formula, method, remark, eWF [eV]
Ag3Fe on amorphous Al2O3, ML-r2SCAN meta-GGA, a learned potential made the glass; this method failed a lab check, 4.17
crystalline MoNiC2 electrode on a-Al2O3, ML-r2SCAN meta-GGA, a learned potential made the glass; this method failed a lab check, 4.38
Mo3Sn electrode on a-HfO2, ML-r2SCAN meta-GGA, a learned potential made the glass; this method failed a lab check, 4.08
Pt3Tc electrode on a-HfO2, ML-r2SCAN meta-GGA, a learned potential made the glass; this method failed a lab check, 4.83
"AlCd electrode on a-ZrO2, with 7 O/nm² at the interface", ML-r2SCAN meta-GGA, a learned potential made the glass; this method failed a lab check, 3.84
beryllium electrode on a-ZrO2, ML-r2SCAN meta-GGA, a learned potential made the glass; this method failed a lab check, 3.71
"crystalline Al3YN4 electrode on a-ZrO2, with 4.5 O/nm² at the interface", ML-r2SCAN meta-GGA, a learned potential made the glass; this method failed a lab check, 3.93
NiRe electrode on a-SiO2, ML-r2SCAN meta-GGA, a learned potential made the glass; this method failed a lab check, 4.32
crystalline AgPdC2 on amorphous ZrO2 with 4.5 O/nm² between them, ML-r2SCAN meta-GGA, a learned potential made the glass; this method failed a lab check, 4.56
"largely disordered Al3Pt electrode on a-ZrO2, with 7 O/nm² at the interface", ML-r2SCAN meta-GGA, a learned potential made the glass; this method failed a lab check, 3.52
crystalline Zr3ScN4 electrode on a-ZrO2, ML-r2SCAN meta-GGA, a learned potential made the glass; this method failed a lab check, 3.44
Mo3Re electrode on a-Al2O3, ML-r2SCAN meta-GGA, a learned potential made the glass; this method failed a lab check, 3.98
"crystalline PtW electrode on a-Al2O3, with 4.5 O/nm² at the interface", ML-r2SCAN meta-GGA, a learned potential made the glass; this method failed a lab check, 5.26
"Sc3Ir electrode on a-HfO2, with 2 O/nm² at the interface", ML-r2SCAN meta-GGA, a learned potential made the glass; this method failed a lab check, 3.39
crystalline Ru3Ti electrode on a-ZrO2, ML-r2SCAN meta-GGA, a learned potential made the glass; this method failed a lab check, 4.17
"largely disordered NiY electrode on a-HfO2, with 7 O/nm² at the interface", ML-r2SCAN meta-GGA, a learned potential made the glass; this method failed a lab check, 3.51
"PtY electrode on a-HfSiO4, with 4.5 O/nm² at the interface", ML-r2SCAN meta-GGA, a learned potential made the glass; this method failed a lab check, 4.02
Tc3Au on amorphous ZrO2, ML-r2SCAN meta-GGA, a learned potential made the glass; this method failed a lab check, 4.38
crystalline Ta3AlN4 electrode on a-HfSiO4, ML-r2SCAN meta-GGA, a learned potential made the glass; this method failed a lab check, 4.32
AlMg electrode on a-Al2O3, ML-r2SCAN meta-GGA, a learned potential made the glass; this method failed a lab check, 3.46
"largely disordered AgZr electrode on a-HfSiO4, with 4.5 O/nm² at the interface", ML-r2SCAN meta-GGA, a learned potential made the glass; this method failed a lab check, 4.01
"crystalline ZrAlN2 electrode on a-ZrO2, with 7 O/nm² at the interface", ML-r2SCAN meta-GGA, a learned potential made the glass; this method failed a lab check, 4.70
IrMo on amorphous ZrO2, ML-r2SCAN meta-GGA, a learned potential made the glass; this method failed a lab check, 4.33
BaNb on amorphous HfO2, ML-r2SCAN meta-GGA, a learned potential made the glass; this method failed a lab check, 3.25